Mg14 Sb1 Zn1 (Amm2, no. 38) | ML-r²SCAN | imaginary part of the dielectric constant due to interband transitions at 1 eV 81
Hf1 Pd5 Zn4 (P4/mmm, no. 123) | ML-r²SCAN | imaginary part of the dielectric constant due to interband transitions at 1 eV 34